Estimates, from a fitted model

Columns: ML-estimated Youngs modulus [GPa]; ML-estimated heat conductivity [W/(m K)]; ML-estimated highest zone-centre phonon frequency [cm-1]
AlSiN = 236 47.1 704
Hf4TaCN4 = 418 24.3 644
TaTe8Pd4 = 55 8.3 212
Hf0.2Ti0.8 = 116 16.8 219
PdC = 158 26.4 1075
SrMn2H2N2 = 111 3.72 1582
HfFeAs = 210 4.98 295
Ag2PdO3 = 61 2.75 577
Zr2CoRu = 156 36.0 221
Zr3Si0.49Ge0.51C2 = 284 21.8 621
Ta2.5Mn0.5 = 216 23.2 237
KInGe = 43.0 2.71 211
Ce3SnC = 98 2.38 344
Re0.7Os0.3 = 535 49.8 177
Ti0.9Ta0.1C = 471 34.8 702
Ti2Nb3Ce2N3 = 210 11.2 590
CaDy3C2N3O5 = 97 2.96 1816
Tb3DyCr4C6 = 189 8.1 776
NaSi0.21Ge0.79 = 29.5 1.04 394
Cr0.91V0.09C0.88 = 396 11.9 722
Ba2CaCdCu2O6 = 129 1.86 593
Ag2S0.93Se0.07 = 27.3 0.282 296
Ca3Zr2S7 [P42/mnm, tetragonal] = 78 1.74 387
TiN0.768Sb0.192 = 285 16.0 585
TbAg0.9Cu0.1Ge = 133 1.65 218
Y5N4 = 189 22.4 472
Ni0.9Cu0.1O = 214 12.8 521
CdBi = 35.5 10.2 110
TiGe = 196 7.8 335
B4Au9 = 87 26.1 554
Fe0.87Ni0.13 = 179 64 313
Sc0.14Yb1.86Si2O7 = 188 4.35 1037